Approximate values: calculated results with some random noise added.

Applied to HfSSe on WSTe (remark: unreliable, as it has next to no gap), approximate r2SCAN+rVV10 with HSE06 band edges gives the conduction band lineup (HfSSe measured from WSTe) as -1.42 eV.
Based on approximate DFT-HSE06, the energy at the Ga site in bulk GaN relative to the main interface site for a substitutional Sn impurity (Ga or In site) at the In₀.₂₅Ga₀.₇₅N/GaN(0001) interface (2D concentration of 2.85×10¹⁴ atoms per cm²) is estimated at 0.27 eV.
For reference, the approximate DFT-HSE06 association energy for neutral pair from neutral constituents (energy released on pairing) for As on the Ga site neighboring O substituting for As (As_Ga–O_As) in zinc blende GaAs (F4̄3m, #216) is about 1.88 eV.
According to approximate DFT-HSE06, the peak energy of the highest guest-atom jump for vacancy-assisted diffusion of substitutional Ti on In sites in zinc blende InP (-2 charge state) equals 1.73 eV.
The approximate r2SCAN+rVV10 with HSE06 band edges valence band lineup (La₂Si₂O₇ measured from MgSe) for a monoclinic La₂Si₂O₇ (011)/cubic MgSe (100) junction is about -3.35 eV.
Entry for vacancy-assisted diffusion of substitutional Zn on Ti sites in hcp Ti: approximate DFT-r2SCAN formation energy ΔE_f per vacancy = about 2.59 eV.
[approximate r2SCAN (Ansatz, unrelaxed)] The bulk-to-site segregation energy for Ga for Si in plane 3 (site 1, with 4 Si as neighbours) at a contact of amorphous Co0.50Si0.50 on Si, sample 3 is -0.22 eV.
Estimated valence band lineup (MoS₂ measured from CdI₂) for CdI2 on MoS2 (remark: this method failed a lab check: barrier for holes) (approximate r2SCAN+rVV10 with HSE06 band edges): -0.06 eV.
The approximate r2SCAN+rVV10 result for the separation work of Fm-3m TaC(100) on Pnma BaH2(011) (remark: this method failed a lab check: work of separation) is about 1.14 J/m².
Approximate r2SCAN+rVV10 with HSE06 band edges | F-43m ScPdSb(110) on F-43m SiC(110) | valence band lineup (ScPdSb measured from SiC) | about 1.4 eV
When Zr migration by the vacancy mechanism in La2O3 (P-3m1, hexagonal, on La's site, paired with a vacancy of La, charge -2) is treated with approximate DFT-r2SCAN, the peak energy of the highest guest-atom jump is 1.6 eV.
The metastable (0/+) thermodynamic transition level below the conduction band edge for S substituting for O neighboring a vacant O site (S_O–Va_O) in low quartz (SiO₂), according to approximate DFT-HSE06, is about 5.9 eV.
Modelling C_Ge or C_Si at the Si₀.₅Ge₀.₅/Ge(001) heterointerface (2D concentration of 1.55×10¹⁴ atoms per cm²) (remark: the alloy is an ordered stand-in) with approximate DFT-HSE06, one finds that the segregation energy from bulk Si₀.₅Ge₀.₅ is -0.01 eV.
In the approximate HSE06 with spin–orbit coupling description of B for Si in plane 2 (site 1, with 4 Si as neighbours) at a contact of amorphous Ti0.50Si0.50 on Si, sample 14, the bulk-to-site segregation energy is -1.0 eV.
The predicted separation work for tetragonal MoO₂ (101) on top of hexagonal Na₃P (0001) (remark: this method failed a lab check: work of separation), using approximate r2SCAN+rVV10, is 0.44 J/m².
The value we adopt for the approximate r2SCAN (VASP, relaxed, k points: 3, spin orbit: False) bulk-to-site segregation energy of substitutional Sb on Si site 1 (3 Ge and 1 Si neighbours) in plane 5 of the a-Ti₀.₅₀(Si,Ge)0.50/Si₀.₅Ge₀.₅ contact (wide sample 3) is about -0.79 eV.
We report the approximate r2SCAN+rVV10 with HSE06 band edges conduction band lineup (ZnPS₃ measured from WSe₂) for a vertical ZnPS₃/WSe₂ heterostructure of monolayers as about 0.7 eV.
With approximate r2SCAN+rVV10, the unrelaxed W_sep for the monolayer BiOI/1T-TaSe₂ interface is about 0.4 J/m².
